Please note that all values here are machine-learned estimates of the indicated method's results, not actual calculations or measurements. Some random noise has been added.

The predicted neutral-state binding energy for Ca at a site normally held by Ge immediately neighbouring Sb at a site normally held by Si in SiGe (F-43m), using ML-predicted HSE06, is 1.68 eV.
The defect-pair binding energy (all species neutral, positive for attraction) that ML-predicted HSE06 assigns to a pair of adjacent defects in germanium comprising Fe at a site normally held by Ge and W on a host lattice site is 1.75 eV.
What does ML-predicted r2SCAN give for the segregation energy (final minus initial energy as the dopant leaves the semiconductor interior for the best interface site) of an interstitial N atom at the boundary between Si(001) and a film of amorphous Al2Mg2O5 (remark: an idealized interface; a learned potential made the glass)? about -1.0 eV.
The ML-predicted HSE06 functional places the pair binding energy (neutral charge states, negative if unbound) for the 1NN complex of an interstitial Pd atom with the Re-on-Ti substitution in TiO2 (P42/mnm) at 2.0 eV.
Our ML-predicted HSE06 estimate of the sequential binding energy (energy with which the preformed neutral cluster holds one further neutral interstitial) for the complex formed when O at an interstitial site joins a monovacancy with one Mg substituted in its first shell in germanium is 1.89 eV.
Property: association energy (energy released on pairing, with all species neutral); system: Ge (Fd-3m) with Ru occupying one Ge site sitting right next to an interstitial Ru atom; ML-predicted HSE06 value: 1.4 eV.
